Surrogate-model predictions

[surrogate r2SCAN+rVV10] C2/m NbSb2(10-1) on I41/amd Sn(101): work of separation W_sep = 0.94 J/m2
[surrogate r2SCAN+rVV10] Re(10-11)/LuRh2(100) interface: work of separation W_sep = 4.47 J/m2
[surrogate r2SCAN+rVV10] Mo3Si(110)/NaCl(100) interface (remark: this method failed a lab check: work of separation): work of separation W_sep = 0.73 J/m2
[surrogate r2SCAN+rVV10] Ag(111)/Cu(110) interface: work of separation W_sep = 2.69 J/m2
[surrogate r2SCAN+rVV10] Cu3Al(001)/BaBr2(101) interface (remark: this method failed a lab check: work of separation): work of separation W_sep = 0.45 J/m2
[surrogate r2SCAN+rVV10] TiB2(0001)/Ni(111) interface: work of separation W_sep = 5.81 J/m2
[surrogate r2SCAN+rVV10] Ti3AlN(100)/PbS(110) interface (remark: this method failed a lab check: work of separation): work of separation W_sep = 1.71 J/m2
[surrogate r2SCAN+rVV10] Cu(001)/RuSi(110) (remark: this method has passed no lab check, and failed one on pairs that react): work of separation W_sep = 3.18 J/m2
[surrogate r2SCAN+rVV10] Bi(0001)/YPt3(110) interface: work of separation W_sep = 2.37 J/m2
[surrogate r2SCAN+rVV10] Fm-3m PbTe(110) on R-3m Sr3P2O8(01-12): work of separation W_sep = 0.52 J/m2
[surrogate r2SCAN+rVV10] Cmcm Pd3Te2(110) on Pmmn CuTe(001): work of separation W_sep = 0.55 J/m2
[surrogate r2SCAN+rVV10] Sr(001) on YPO4(100) (zircon structure) (remark: this method failed a lab check: a work of adhesion's change between two substrates): work of separation W_sep = 0.76 J/m2
[surrogate r2SCAN+rVV10] Nb(110)/PrPt2(100) interface: work of separation W_sep = 3.76 J/m2
[surrogate r2SCAN+rVV10] ZrH2(101)/Ba4As2O(101) interface (remark: this method failed a lab check: work of separation): work of separation W_sep = 0.81 J/m2
[surrogate r2SCAN+rVV10] Pbcn CaNb2O6(010) on Ama2 Sr2SnS4(100): work of separation W_sep = 0.58 J/m2
[surrogate r2SCAN+rVV10] WO3(001)/Ta2O5(110) interface: work of separation W_sep = 0.3 J/m2
[surrogate r2SCAN+rVV10] TaSi2(10-11)/HfW2(111) interface: work of separation W_sep = 4.8 J/m2
[surrogate r2SCAN+rVV10] Ti2InN(0001)/LaRh2(110) interface: work of separation W_sep = 4.3 J/m2
[surrogate r2SCAN+rVV10] PdGa(100)/TaO2(110) interface: work of separation W_sep = 1.19 J/m2
[surrogate r2SCAN+rVV10] hexagonal ZnS(10-10)/PbSe(111) interface: work of separation W_sep = 0.36 J/m2
[surrogate r2SCAN+rVV10] TiN(001) on N-ended MoN(11−20) (δ-MoN structure) (remark: this method has passed no lab check, and failed one on pairs that react): work of separation W_sep = 1.65 J/m2
[surrogate r2SCAN+rVV10] Pb(100)/Cu2CdSnS4(001) interface (remark: this method failed a lab check: work of separation): work of separation W_sep = 0.52 J/m2
[surrogate r2SCAN+rVV10] Mo(110) on IrO2(100) (rutile structure) (remark: this method has passed no lab check, and failed one on pairs that react): work of separation W_sep = 4.62 J/m2
[surrogate r2SCAN+rVV10] Zr2Ni(101)/MgCN2(01-12) interface (remark: this method failed a lab check: work of separation): work of separation W_sep = 1.08 J/m2
[surrogate r2SCAN+rVV10] ThRh3(110)/Ti(10-10) interface: work of separation W_sep = 5.69 J/m2
[surrogate r2SCAN+rVV10] CaF2(111)/Mg2Si(111) interface: work of separation W_sep = 0.54 J/m2
[surrogate r2SCAN+rVV10] RuAl(110)/SrSnO3(001) (remark: this method failed a lab check: a work of adhesion's change between two substrates): work of separation W_sep = 2.36 J/m2
[surrogate r2SCAN+rVV10] ZrTe3(001)/Ge(100) interface (remark: this method failed a lab check: work of separation): work of separation W_sep = 0.7 J/m2
[surrogate r2SCAN+rVV10] CuBSe2(101)/WO3(001) interface: work of separation W_sep = 0.64 J/m2
[surrogate r2SCAN+rVV10] Pm-3m VIr3(110) on Fm-3m CaF2(110) (remark: this method failed a lab check: work of separation): work of separation W_sep = 1.33 J/m2
[surrogate r2SCAN+rVV10] Pmc21 AlGaN2(100) [wurtzite (11-20)] on 4H SiC(11-20): work of separation W_sep = 4.7 J/m2
[surrogate r2SCAN+rVV10] P-6m2 MoP(10-11) on P-3m1 CaMg2N2(0001) (remark: this method failed a lab check: work of separation): work of separation W_sep = 1.96 J/m2